Task: estimate the ML-r²SCAN result for CoSn2Si2 in P-6.
Answer: bulk modulus 91 GPa

Q: What does ML-HSE give for the point defect Li_Zn in monoclinic As3 Sb1 Si2 Zn2 in #5 (remark: further charges may be stable)?
A: The transition level above valence band (0/-1) is 0.02 eV.

Q: What does ML-r²SCAN give for TaZr/a-Al2O3 (remark: a learned potential made the glass)?
A: The unrelaxed work of separation is 3.48 J/m².

Task: estimate the ML-r2SCAN with HSE06 band edges result for the point defect N_Se in monoclinic Mg1 Se3 Zn2 in #9 (remark: further charges may be stable).
Answer: transition level above valence band (0/-1) 0.26 eV

Q: What does ML-r2SCAN with HSE06 band edges give for the point defect Nb_Hf in orthorhombic F5 Hf1 Rb1 in #64 (in the growth that favours it most) (remark: further charges may be stable)?
A: The formation energy with Fermi level in mid gap is 0.49 eV.

Task: estimate the ML-r²SCAN result for the (1 0 1) surface of monoclinic Cs1 O8 P2 Rb2 Sc1 in #4.
Answer: ionization potential 4.89 eV

Task: estimate the ML-r2SCAN+rVV10 result for tetragonal S4 Sr1 Ti1 Tl2 in #121 (at 300 K).
Answer: isotopically pure lattice thermal conductivity 0.49 W/(m K)

Q: What does ML-r²SCAN give for a neutral N vacancy in Ru3Pt6N2O9F in P-31m (N-rich)?
A: The formation energy is 1.25 eV.